A fitted model's guesses for known or invented materials (not simulated directly)

| crystal | space group | theory | θD [K] |
|---|---|---|---|
| yttrium zirconium niobium oxide (Y6ZrNbO12) | P31, No. 144 | ML-r2SCAN+rVV10 | 485 |
| Ag7Zn intermetallic | Fm-3m, No. 225 | ML-r²SCAN | 215 |